Estimates for ideal, clean interfaces

According to surrogate r2SCAN+rVV10, Li(110) on O-ended PtCoO2(01−11) (delafossite structure) (remark: this method has passed no lab check, and failed one on pairs that react) has an interfacial cleavage energy of 3.47 J/m2.
According to surrogate r2SCAN+rVV10, a hexagonal Ru (10-11)/rhombohedral ZnPtF6 (01-12) junction (remark: this method failed a lab check: work of separation) has a work of separation (WoS) of 1.2 J/m2.
At the surrogate r2SCAN+rVV10 level, a cubic HfW2 (111)/cubic LuS (100) junction shows a work of separation (WoS) of 2.53 J/m2.
At the surrogate r2SCAN+rVV10 level, a Sb (0001) coating on YSi (010) (remark: this method has passed no lab check, and failed one on pairs that react) shows an interfacial cleavage energy of 1.21 J/m2.
According to surrogate r2SCAN+rVV10, a cubic LaZn (110)/SiO2 (110) [I-42d] junction (remark: this method failed a lab check: work of separation) has a work of separation (WoS) of 2.34 J/m2.
At the surrogate r2SCAN+rVV10 level, an orthorhombic CoGe2 (110)/bcc Na (110) junction shows a work of separation (WoS) of 1.4 J/m2.
According to surrogate r2SCAN+rVV10, K(110) on C-ended WC(0001) (tungsten carbide structure) (remark: this method has passed no lab check, and failed one on pairs that react) has an interfacial cleavage energy of 1.64 J/m2.
According to surrogate r2SCAN+rVV10, a cubic YB12 (110)/cubic InAs (110) junction (remark: this method failed a lab check: work of separation) has a work of separation (WoS) of 1.69 J/m2.
At the surrogate r2SCAN+rVV10 level, P42/mnm IrO2(101) on Cmcm InPO4(010) (remark: this method failed a lab check: work of separation) shows a work of separation (WoS) of 0.93 J/m2.
At the surrogate r2SCAN+rVV10 level, Fm-3m CaO(100) on Cmcm DyCl3(021) shows a work of separation (WoS) of 0.41 J/m2.
At the surrogate r2SCAN+rVV10 level, Im-3m V(110) on P-43m Cu3TaS4(100) (remark: this method failed a lab check: work of separation) shows a work of separation (WoS) of 2.47 J/m2.
At the surrogate r2SCAN+rVV10 level, an orthorhombic PtSi (101)/tetragonal TiSb2 (101) junction shows a work of separation (WoS) of 1.97 J/m2.
At the surrogate r2SCAN+rVV10 level, a cubic ScAl3 (111)/NiAs-type RhTe (10-10) junction shows a work of separation (WoS) of 1.75 J/m2.
According to surrogate r2SCAN+rVV10, a rhombohedral SrCN2 (11-20)/tetragonal ZnGeAs2 (101) junction has a work of separation (WoS) of 0.72 J/m2.
According to surrogate r2SCAN+rVV10, a tetragonal Nb5Si3 (101)/tetragonal Sr4P2O (101) junction (remark: this method failed a lab check: work of separation) has a work of separation (WoS) of 1.59 J/m2.
According to surrogate r2SCAN+rVV10, I-4 ZnIn2Se4(100) on Fm-3m AgBr(100) has a work of separation (WoS) of 0.35 J/m2.
According to surrogate r2SCAN+rVV10, Pa-3 RuTe2(111) on R-3m Bi2Te3(0001) has a work of separation (WoS) of 0.41 J/m2.
At the surrogate r2SCAN+rVV10 level, Fm-3m SnF3(100) on Pn-3m Cu2O(110) shows a work of separation (WoS) of 0.54 J/m2.
At the surrogate r2SCAN+rVV10 level, I4/mmm WSi2(001) on I4/mcm W2B(101) shows a work of separation (WoS) of 4.7 J/m2.
According to surrogate r2SCAN+rVV10, F-43m BAs(111)B on Fm-3m HoN(100) has a work of separation (WoS) of 1.9 J/m2.
At the surrogate r2SCAN+rVV10 level, a La (111) coating on TaN-terminated ε-TaN-structured TaN (11−21) (remark: this method has passed no lab check, and failed one on pairs that react) shows an interfacial cleavage energy of 2.78 J/m2.
At the surrogate r2SCAN+rVV10 level, a hexagonal Co (10-10)/TaN (10-10) [P-62m] junction shows a work of separation (WoS) of 4.02 J/m2.
At the surrogate r2SCAN+rVV10 level, a tetragonal Fe2B (001)/cubic ZrC (100) junction shows a work of separation (WoS) of 3.33 J/m2.
At the surrogate r2SCAN+rVV10 level, P4/mmm TiAlN2(001) [rock salt (100)] on I4/mmm Pt2Si(101) shows a work of separation (WoS) of 2.65 J/m2.
At the surrogate r2SCAN+rVV10 level, a NaCl-type ThGe (100)/rhombohedral RbSmO2 (10-11) junction (remark: this method failed a lab check: work of separation) shows a work of separation (WoS) of 0.78 J/m2.
According to surrogate r2SCAN+rVV10, a fcc Cu (111)/tetragonal TiH2 (101) junction has a work of separation (WoS) of 2.33 J/m2.
At the surrogate r2SCAN+rVV10 level, a tetragonal Ti2N (110)/body-centered tetragonal In (110) junction shows a work of separation (WoS) of 3.12 J/m2.
At the surrogate r2SCAN+rVV10 level, P63/mcm Ti5Si3(10-11) on Im-3m K(110) shows a work of separation (WoS) of 0.92 J/m2.
According to surrogate r2SCAN+rVV10, a fcc Ni (110)/cubic NbC (100) junction has a work of separation (WoS) of 3.03 J/m2.
According to surrogate r2SCAN+rVV10, a hexagonal Ru (0001)/cubic Li2S (111) junction (remark: this method failed a lab check: work of separation) has a work of separation (WoS) of 0.92 J/m2.
According to surrogate r2SCAN+rVV10, a monoclinic Co2Al9 (001)/cubic BeSe (110) junction (remark: this method failed a lab check: work of separation) has a work of separation (WoS) of 0.8 J/m2.
At the surrogate r2SCAN+rVV10 level, a cubic LaMg (100)/orthorhombic SrZrO3 (010) junction (remark: this method failed a lab check: work of separation) shows a work of separation (WoS) of 2.25 J/m2.